Within ML-r2SCAN+rVV10 with HSE06 band edges, the Nb2CS2/1L MoTe2 contact (remark: this method failed a lab check) is found to have an n-type SBH of 1.4 eV.
Within ML-hybrid DFT (HSE06), rubidium molybdenum ruthenium sulfide (Rb3MoRu4S14) in R-3m, rhombohedral is found to have an estimated Eg of 0.3 eV.
Within ML-DFT (r2SCAN), Mg2Pt9Au intermetallic in P4/mmm, tetragonal is found to have an estimated Eg of 0.0 eV.
The Sr self-interstitial (Sr_i) in strontium titanium oxide (Sr2TiO4) in I4/mmm, tetragonal was studied in ML-r2SCAN with HSE06 band edges (remark: further charges may be stable), where its donor level (+/0) above Ev equals 3.6 eV.
Within ML-DFT (r2SCAN), Si0.65Ga0.35O1.825 glass (remark: a learned potential made the glass) is found to have an ε(0) of 5.4.
zirconium iridium aluminum boride (Zr2Ir5AlB2) in P4/mbm, tetragonal was studied in ML-DFT (r2SCAN), where its modulus of rigidity equals 128 GPa.
the CaGaSiO4F(001) surface in C2/c, monoclinic (from the bulk band edges) was studied in ML-hybrid DFT (HSE06), where its valence band maximum below the vacuum level equals 8.4 eV.
Within ML-r2SCAN+rVV10 with HSE06 band edges, cubic CsF(110) deposited on orthorhombic AlGaN2(100) [wurtzite (11-20)] is found to have a valence band discontinuity ΔEv (positive if higher in CsF) of -3.4 eV.
Within ML-r2SCAN+rVV10, a-Ta18.5Hf11.8O69.7 (remark: a learned potential made the glass) is found to have a Young's modulus (Y) of 109 GPa.
the interface of GaP with InxAl1−xAs (x = 0.25) on a (001) GaAs substrate was studied in ML-HSE06 + spin-orbit coupling (remark: this method failed a lab check), where its conduction band discontinuity ΔEc (positive if higher in In0.25Al0.75As) equals 0.2 eV.
the largely disordered Sc3Ni–amorphous HfO2 interface was studied in ML-DFT (r2SCAN) (remark: a learned potential made the glass; this method failed a lab check), where its effective work function equals 3.4 eV.
A Si dopant on a B site (Si_B) in NaGeB6 in Cmce, orthorhombic was studied in ML-DD-RSH-CAM (remark: further charges may be stable), where its acceptor ionization energy (0/-) equals 2.5 eV.